{"compound": "K7SmGd3P6S23", "space_group": "Pm", "method": "ML-HSE", "remark": "4f levels left out", "estimated band gap [eV]": 1.78}
{"compound": "HfCu4Te4", "space_group": "P-43m", "method": "ML-HSE", "estimated band gap [eV]": 2.05}
{"compound": "CdTi2O6", "space_group": "P-31m", "method": "ML-HSE", "estimated band gap [eV]": 2.38}
{"compound": "TlLiAgFrF6", "space_group": "Pmn21", "method": "ML-HSE", "estimated band gap [eV]": 2.64}
{"compound": "C8H11ClCuN2O3S", "space_group": "P-1", "method": "ML-HSE", "estimated band gap [eV]": 3.31}
{"compound": "Sr2LuGa3O8", "space_group": "Pmc21", "method": "ML-HSE", "estimated band gap [eV]": 4.70}
{"compound": "AlCoTeO6", "space_group": "P-31c", "method": "ML-HSE", "estimated band gap [eV]": 3.25}
{"compound": "Mn3NiMg4O8", "space_group": "C2/m", "method": "ML-HSE", "estimated band gap [eV]": 3.60}
{"compound": "LaBeSiO5H", "space_group": "P21/c", "method": "ML-HSE", "estimated band gap [eV]": 6.77}
{"compound": "Cu3Ba6N5", "space_group": "R-3m", "method": "ML-HSE", "estimated band gap [eV]": 0.95}
{"compound": "C40H16Br2Ti8O2", "space_group": "C2", "method": "ML-HSE", "estimated band gap [eV]": 0.21}
{"compound": "V3BiRa2O11", "space_group": "P21/c", "method": "ML-HSE", "estimated band gap [eV]": 4.43}
{"compound": "LaCa2NaO4", "space_group": "I-42m", "method": "ML-HSE", "estimated band gap [eV]": 4.99}
{"compound": "Hf3Ti8Rh3Ni6Sn8", "space_group": "R3m", "method": "ML-HSE", "estimated band gap [eV]": 0.23}
{"compound": "CoCsHP3O10", "space_group": "C2", "method": "ML-HSE", "estimated band gap [eV]": 2.84}
{"compound": "MoAg3S4", "space_group": "P-43m", "method": "ML-HSE", "estimated band gap [eV]": 0.07}
{"compound": "Cu2DySi2", "space_group": "P-3m1", "method": "ML-HSE", "remark": "4f levels left out", "estimated band gap [eV]": 0.00}
{"compound": "C19H11N3", "space_group": "P-1", "method": "ML-HSE", "estimated band gap [eV]": 2.19}
{"compound": "niobium oxytrifluoride", "space_group": "Aem2", "method": "ML-HSE", "estimated band gap [eV]": 4.55}
{"compound": "Pa2MgCeO8", "space_group": "I-4m2", "method": "ML-HSE", "estimated band gap [eV]": 3.52}
{"compound": "Hg5Te4Se", "space_group": "R3m", "method": "ML-HSE", "estimated band gap [eV]": 0.00}
{"compound": "Sn2Fe2ZnSrF17", "space_group": "P-1", "method": "ML-HSE", "estimated band gap [eV]": 1.55}
{"compound": "Co2Fr3Br8", "space_group": "R-3m", "method": "ML-HSE", "estimated band gap [eV]": 0.00}
{"compound": "Sn8FeAs7S8", "space_group": "P1", "method": "ML-HSE", "estimated band gap [eV]": 0.66}
{"compound": "VPd2LaO6", "space_group": "P42/mcm", "method": "ML-HSE", "estimated band gap [eV]": 1.46}
{"compound": "Ba2Zr3Se8", "space_group": "C2/m", "method": "ML-DD-r2SCANH with spin-orbit coupling", "estimated band gap [eV]": 2.01}
{"compound": "Au2O3", "space_group": "Cmce", "method": "ML-HSE", "estimated band gap [eV]": 2.43}
{"compound": "C2H9Cl2NNiO4", "space_group": "P21", "method": "ML-HSE", "estimated band gap [eV]": 5.26}
{"compound": "MnGe2Se2F2", "space_group": "P-4m2", "method": "ML-HSE", "estimated band gap [eV]": 1.55}
{"compound": "Ag7S5", "space_group": "C2/m", "method": "ML-HSE", "estimated band gap [eV]": 0.00}
{"compound": "SrAu2Sc6Ga3S15", "space_group": "Cm", "method": "an ML model of an optimally tuned hybrid with spin-orbit coupling", "estimated band gap [eV]": 1.43}
{"compound": "tetragonal dysprosium oxychloride", "method": "ML-HSE", "remark": "4f levels left out", "estimated band gap [eV]": 6.37}